Task: estimate the ML-DFT (PBEsol) result for Er3Mg12Zn2NiMo3 in P2/m.
Answer: shear modulus of elasticity 30.6 GPa

Task: estimate the ML-r2SCAN meta-GGA result for amorphous SiO2/HfO2 with a dipole layer of Th oxide (3.6×10¹⁴ cations/cm²) (remark: a learned potential made the glass; this method failed a lab check; the HfO2 is largely crystalline).
Answer: threshold voltage shift ΔVth -0.413 V

Q: What does ML-r2SCAN meta-GGA give for a neutral Y vacancy in Y2ScRh3 in P4/mmm (Y-rich)?
A: The defect formation energy is 3.26 eV.

Task: estimate the ML-r2SCAN+rVV10 result for a Ni(111) coating on bixbyite-structured In2O3(110) (remark: this method failed a lab check).
Answer: interface separation energy 1.96 J/m²

Q: What does ML-r2SCAN+rVV10 with HSE06 band edges give for Ba3P2O8(0001) [R-3m] contacted by SrGa4(101) [I4/mmm] (remark: this method failed a lab check)?
A: The Ec − EF at the interface is 2.64 eV.

Q: What does ML-r2SCAN+rVV10 give for GaAl2Te3 in P-1?
A: The κL (avg., isotopically pure, 300 K, r2SCAN-BTE) is 5.1 W/m·K.

Q: What does ML-HSE06 hybrid DFT give for the ScSb (331) surface in F-43m (from the bulk band edges)?
A: The valence band maximum below the vacuum level is 5.28 eV.

Q: What does ML-r2SCAN+rVV10 give for NaTlZnCl4 in Pc?
A: The effective mass of a hole (m*h) is 2.26 m_0.

Task: estimate the ML-r2SCANh result for CsMnZn3SnP10 in Pbcn.
Answer: static εr 13.8

Task: estimate the ML-r2SCAN with HSE06 band edges result for a carbon atom occupying an oxygen lattice site (C_{O}) in P4ON6 in Pnnm (remark: further charges may be stable).
Answer: acceptor ionization energy (-1/0) 2.92 eV

Task: estimate the ML-r2SCAN+rVV10 result for a-B0.75La0.25O1.5 (remark: a learned potential made the glass).
Answer: E-modulus 62 GPa

Q: What does ML-r2SCAN meta-GGA give for the Hg17V6O32 (01-12) surface in R-3m?
A: The valence band maximum below the vacuum level is 6.56 eV.

Q: What does ML-r2SCAN meta-GGA give for ordered InSb0.125P0.875 in F-43m?
A: The κL (avg., isotopically pure, 300 K, r2SCAN-BTE) is 26.3 W/m·K.

Task: estimate the ML-r2SCAN meta-GGA result for Ca2ThH8 in Immm.
Answer: effective mass of a hole (m*h) 0.61 m_0

Q: What does ML-r2SCAN meta-GGA give for a dilute Ga solute in Mn in I-43m?
A: The enthalpy of dissolution of the solute from its elemental form is -0.76 eV.

Q: What does ML-r2SCAN meta-GGA give for Fe and Zr on each other's sites in HfZr2Fe9 in R-3m (charge: 0)?
A: The energy cost of swapping two nearby atoms is 1.58 eV.

Task: estimate the ML-r2SCAN meta-GGA result for the (331) surface of Au in Fm-3m.
Answer: work function φ 5.04 eV

Q: What does ML-r2SCAN+rVV10 give for the 1L-WSi2N4/Pt(111) interface?
A: The work of adhesion W_adh for rigid separation is 0.56 J/m².

Q: What does ML-RPBE give for the Cs3In2Cl6 (101) surface in I4/mmm?
A: The adsorption energy of CO calculated with the RPBE functional is -0.01 eV.

Task: estimate the ML-r2SCAN meta-GGA result for Sc5In4Te in R-3m.
Answer: ρ(300 K) 46.1 μΩ-cm

Q: What does ML-r2SCAN+rVV10 give for amorphous Ti32Ga32Te36 (remark: a learned potential made the glass)?
A: The mass density is 5.55 g/cm3.

Q: What does ML-r2SCAN+rVV10 with HSE06 band edges give for an Y(0001) coating on La-terminated La2SiO5(010)?
A: The Ec − EF at the interface is 1.29 eV.

Q: What does ML-r2SCAN+rVV10 give for a-SiAlCaOxNy (Si:Al:Ca = 54:23:23, O:N = 50:50) (remark: a learned potential made the glass)?
A: The mass density is 2.91 g/cm3.

Q: What does ML-r2SCAN+rVV10 give for amorphous Si70Zr23Hf7 oxynitride with 64% N (remark: a learned potential made the glass)?
A: The mass density is 4.08 g/cm3.